{"formula": "a-Si₀.₇Hf₀.₃O₁.₂₂N₀.₅₂/InGaAs₂ insulator-semiconductor interface", "xc": "ML-r2SCAN with hybrid band edges", "remark": "a learned potential made the glass; this method failed a lab check", "electron barrier [eV]": 3.41}
{"formula": "amorphous Te-In-Ga (10 at.% In and 8 at.% Ga, balance Te)", "xc": "ML-r2SCAN with HSE06's shift", "remark": "a learned potential made the glass; this method failed a lab check", "estimated Tauc gap [eV]": 0.65}
{"formula": "LuSiBO₅", "sg": "P2₁/c", "xc": "ML-r2SCAN+rVV10", "static dielectric constant": 8.8}
{"formula": "junction between GaAs and ZnSe₀.₈₇₅Te₀.₁₂₅, (110) orientation, at the in-plane lattice constant of In₀.₀₆₂₅Ga₀.₉₃₇₅As", "xc": "ML-HSE06 + spin-orbit coupling", "remark": "this method failed a lab check", "hole barrier from the first layer into the second [eV]": 0.72}
{"formula": "Sr₂GaSbO₆", "sg": "I4/m", "case": "neutral Sb vacancy, Sb-rich limit", "xc": "ML-DFT-r2SCAN", "formation energy [eV]": 10.94}
{"formula": "Ni₅Al(101̄0) surface", "sg": "P6̄2m", "xc": "ML-DFT-r2SCAN", "surface energy [J/m2]": 2.25}
{"formula": "rhombohedral BaTiO₃(112̄0) covered by Ca₃SiO(100)", "xc": "ML-r2SCAN+rVV10 with HSE06 band edges", "valence offset (film less substrate) [eV]": 3.73}
{"formula": "amorphous Te-Ge-As-Si (7 at.% Ge, 5 at.% As and 3 at.% Si, balance Te)", "xc": "ML-r2SCAN+D3", "remark": "a learned potential made the glass", "formation energy [eV/atom]": 0.11}
{"formula": "CdGa4As4S", "sg": "Cm", "case": "C on As's site, in the growth that favours it most", "xc": "ML-r2SCAN+rVV10 with HSE06 band edges", "remark": "further charges may be stable", "formation energy with Fermi level in mid gap [eV]": 1.54}
{"formula": "Li₅Mn₇O₁₆", "sg": "P2/m", "xc": "ML-r2SCAN+U", "electron effective mass [m_e]": 3.1}
{"formula": "amorphous Se-Si (11 at.% Si, balance Se)", "xc": "ML-r2SCAN+D3", "remark": "a learned potential made the glass", "formation energy [eV/atom]": -0.06}
{"formula": "Sc4IrGa12", "sg": "Im-3m", "xc": "ML-DFT-r2SCAN", "bulk modulus [GPa]": 100}